Formula & Symmetry & Functional & Resistivity at 300 K [μΩ cm] \\
\hline
Fe2RhPt4Cu & P4mm & ML-r2SCAN & 7.9 \\
trigonal Eu₅SiGe₄Mo & No. 153 & ML-r2SCAN & 142 \\
monoclinic Ba₆Ga₂SN₃ & No. 12 & ML-r2SCAN & 157 \\
hexagonal Th₂AlC & No. 194 & ML-r2SCAN & 71 \\
orthorhombic MnAl₂₄ZnNi₂ & No. 38 & ML-r2SCAN & 26.9 \\
monoclinic HfTaTe & No. 12 & ML-PBEsol + SOC & 71 \\
hexagonal Zr₆CuBi₂ & No. 189 & ML-r2SCAN & 57 \\
Mg8Ge7 & Fm-3m & ML-r2SCAN & 89 \\
ErLuSe2 & P4/mmm & ML-PBEsol & 27.1 \\
Ca2Zn2In & P1 & ML-PBEsol & 36.3 \\
orthorhombic Y₆BiP₄ & No. 63 & ML-r2SCAN & 66 \\
orthorhombic Sr₄PtCu₃ & No. 25 & ML-r2SCAN & 17.3 \\
YMoN & P4/nmm & ML-PBEsol & 21.7 \\
cubic BaMn₄O₁₂ & No. 229 & ML-PBEsol & 40.0 \\
monoclinic NiFeTh₃N₅ & No. 12 & ML-r2SCAN & 58 \\
Ta2V3Si & P63/mmc & ML-r2SCAN & 69 \\
orthorhombic DyMnSi & No. 63 & ML-r2SCAN & 99 \\
triclinic YNb₄V₄ & No. 2 & ML-r2SCAN & 158 \\
rhombohedral Ba₂Sr₂Mg₃ & No. 166 & ML-r2SCAN & 72 \\
cubic Na₂RhAs & No. 216 & ML-r2SCAN & 51 \\
tetragonal ZrPbTe & No. 129 & ML-r2SCAN & 44.4 \\
hexagonal LaIr₃Si₂ & No. 191 & ML-r2SCAN & 16.5 \\
monoclinic CuInGa₃ & No. 11 & ML-PBEsol & 15.6 \\
tetragonal SrRuSi₃ & No. 107 & ML-PBEsol + SOC & 33.1 \\